Machine-learning estimates, not calculations

Q: What does ML-predicted r²SCAN+rVV10 give for TiSi2(010) [Fddd]/cubic ZnSe(100) (remark: this method failed a lab check: work of separation)?
A: The work of separation is 1 J/m2.